Machine-learning estimates for known or invented materials (not first-principles results).

crystal, symmetry, system, theory, remark, result
orthorhombic Sc5Sn10YZr4, Ccce, -, ML-r2SCAN, -, estimated band gap 0.00 eV
tetragonal ClFYb, P4/nmm, -, ML-r2SCAN, -, hole mass 41 m_e
hexagonal aluminum nitride, P63mc, (10-10) surface, ML-r²SCAN+rVV10, -, ionization potential 5.69 eV
orthorhombic Pt8Sb3SmSn9, Cccm, (001) surface, ML-r2SCAN, -, specific surface energy 0.80 J/m²
NaTlO2(10-14)/orthorhombic BaTiO3(010) interface, -, -, ML-r²SCAN+rVV10, this method failed a lab check, work of separation (WoS) 0.86 J/m²
triclinic BiGe3NaTe5, P1, -, ML-r²SCAN+rVV10, -, mean κ_lat at 300 K with no phonon–isotope scattering (r2SCAN phonon BTE) 0.68 W m⁻¹ K⁻¹
orthorhombic Fe3S9Si2Zr3, Immm, -, ML-r2SCAN, without LO-TO splitting, highest-frequency Γ mode without LO–TO splitting 483 cm⁻¹
amorphous Al61P26Y13 oxide, -, -, ML-r²SCAN+rVV10, a learned potential made the glass, elastic modulus 104 GPa